These calculated values have been blurred a little, so none is exact

[approximate r2SCAN] HfZrO4 [Pc], In_i in charge state +1, ordered ferroelectric: migration barrier (along [1 0 0]) = 0.88 eV
[approximate r2SCAN] ZrSiO4, interstitial Al [+3], zircon-type: migration enthalpy (along [0 0 1]) = 0.42 eV
[approximate r2SCAN] LiTaO3, +1 state of Br(i), rhombohedral: rate-limiting migration barrier (along [1 2 -1]) = 1.47 eV
[approximate r2SCAN] YF3 [Pnma], S interstitial, q = +2, orthorhombic: activation energy for migration (along [0 1 0]) = 0.55 eV
[approximate r2SCAN] YOF [R-3m], migration of interstitial Ga, rhombohedral, charge +3 (remark: In r2SCAN a form with the displaced host atom further from the guest, or the host further rearranged, lies up to 0.4 eV below the lowest compact form; In r2SCAN the search met a form with two or more host atoms on other elements' sites, 2.1 eV under the path's top): hopping barrier for long-range diffusion (within the (0 0 1) plane) = 1.91 eV
[approximate r2SCAN] rutile GeO2, +3 state of Ta_int: migration barrier (along [0 0 1]) = 2.65 eV
[approximate HSE06] CaF2 [Fm-3m], mobile interstitial In with charge +1, fluorite-type (remark: r2SCAN's barrier changed by -0.34 eV from the smaller supercell to the larger, so it may not be converged in the cell's size): long-range migration barrier (in all three dimensions) = 1.94 eV
[approximate r2SCAN] germanium, -1 state of P_Ge with a neighbouring V_Ge (remark: At the lowest form or the saddle a carrier is only weakly bound, and spreads over much of the supercell): migration energy (in all three dimensions) = 0.85 eV
[approximate r2SCAN] Si2N2O, diffusing W interstitials carrying total charge +2, orthorhombic, unpaired electrons: 2 (remark: If the spin changes on the way, to 4 unpaired electrons, the barrier in r2SCAN could be as low as 0.76 eV; If the spin changes on the way, to 4 unpaired electrons, the barrier in HSE06 could be as low as 0.77 eV): long-range migration barrier (along [0 0 1]) = 0.85 eV
[approximate r2SCAN] Al2O3, Ag interstitial in the +1 charge state, θ-phase (remark: The lowest form's or the saddle's largest moves, in the smaller cell and then in HSE06, add up to over 0.8 Å, so HSE06's value is less sure): hopping barrier for long-range diffusion (along [0 1 0]) = 0.33 eV
[approximate r2SCAN] bulk 2H-WSe2, mobile interstitial Zr with charge +2, unpaired electrons: 2 (remark: r2SCAN's barrier changed by -0.15 eV from the smaller supercell to the larger, so it may not be converged in the cell's size): hopping barrier for long-range diffusion (within the (0 0 1) plane) = 1.02 eV
[approximate r2SCAN] zinc-blende CdTe, N_i carrying total charge +1, unpaired electrons: 2: rate-limiting migration barrier (in all three dimensions) = 1.29 eV
[approximate r2SCAN] rock-salt MgO, +1 state of the interstitial K atom (remark: The lowest form's or the saddle's largest moves, in the smaller cell and then in HSE06, add up to over 0.8 Å, so HSE06's value is less sure): kinetic barrier to long-range diffusion (in all three dimensions) = 1.25 eV
[approximate r2SCAN] Cu, Nb_Cu–V_Cu complex, fcc: rate-limiting migration barrier (in all three dimensions) = 1.11 eV
[approximate r2SCAN] ZrN [Fm-3m], Zn migration by the vacancy mechanism, rock-salt, on Zr's site, paired with a vacancy of Zr (remark: The lowest form has the vacancy as far from the guest as the definition allows, so they may repel, and be kept together only by the definition): energy barrier for diffusion (excluding formation) (in all three dimensions) = 3.79 eV
[approximate r2SCAN] zinc-blende GaP, Ti_int [+1], unpaired electrons: 3: energy barrier for diffusion (excluding formation) (in all three dimensions) = 2.02 eV